{"compound": "Tm15AgAs2S12", "space_group": "P3m1, no. 156", "method": "ML-r2SCAN meta-GGA", "largest intraband plasma frequency [eV]": 3.3}
{"compound": "Ag(111) coating on YTaO4(010) (M′-fergusonite structure)", "method": "ML-r2SCAN+rVV10", "remark": "this method failed a lab check", "contact angle (CA) [°]": 125}